Task: estimate the ML-r2SCAN result for PtIrSn₂ (space group R3m).
Answer: plasma frequency 6.26 eV

Task: estimate the ML-r2SCAN result for Ir₂WCa (space group P4/mmm).
Answer: plasma frequency 5.45 eV

Task: estimate the ML-r2SCAN result for Mn₅Zr₁₀SiB₄ (space group Fmmm).
Answer: plasma frequency 1.73 eV

Task: estimate the ML-r2SCAN result for Na3Li6In2Ga4Sb3 (space group P3m1).
Answer: plasma frequency 1.05 eV

Q: What does ML-r2SCAN give for Mg₇Ti₃N₂ (space group P3̄m1)?
A: The intraband plasma energy at the r2SCAN level is 3.70 eV.

Task: estimate the ML-r2SCAN result for Al₄RhSr (space group P4/nbm).
Answer: plasma frequency 4.43 eV

Q: What does ML-r2SCAN give for Mg₄Ir (space group Im3̄m)?
A: The plasma frequency is 5.02 eV.

Task: estimate the ML-r2SCAN result for Zn₄Pt₃RhBa₂ (space group P4̄m2).
Answer: plasma frequency 3.43 eV

Task: estimate the ML-r2SCAN result for ZnNb2V2 (space group P-3m1).
Answer: plasma frequency 3.30 eV

Q: What does ML-r2SCAN give for InPd₆Sn (space group Amm2)?
A: The plasma frequency is 4.92 eV.

Task: estimate the ML-r2SCAN result for CdZnMg₈Sr₂ (space group F4̄3m).
Answer: plasma frequency 3.95 eV

Task: estimate the ML-r2SCAN result for Co₂YB₂O (space group I4/mmm).
Answer: plasma frequency 3.55 eV

Q: What does ML-r2SCAN give for Pt₂Ru₂Sc₉Zr₃ (space group Pc)?
A: The plasma frequency is 1.54 eV.

Task: estimate the ML-r2SCAN result for Rh₂La (space group I4₁/amd).
Answer: plasma frequency 3.15 eV

Q: What does ML-r2SCAN+rVV10 give for NbAsS₅ (space group P2₁/m)?
A: The plasma frequency is 1.67 eV.

Task: estimate the ML-r2SCAN result for ZrLiS₂ (space group R3̄m).
Answer: plasma frequency 4.15 eV